Estimates for ideal, clean interfaces

compound & theory & remark & work of separation [J m-2] \\
\hline
FeAl6(100) [Cmcm]/Hf3Ge2(110) [P4/mbm] & surrogate r²SCAN+rVV10 & - & 3.3 \\
iridium oxide (101) [P42/mnm]/barium metasilicate (001) [P212121] & surrogate r²SCAN+rVV10 & this method failed a lab check: work of separation & 1.3 \\
P21/c XeF3(10-1) on P-421m AgYTe2(101) & surrogate r²SCAN+rVV10 & - & 3.1 \\
TiGa3(112) [I4/mmm]/nickel antimonide (10-10) [P63/mmc] & surrogate r²SCAN+rVV10 & - & 1.6 \\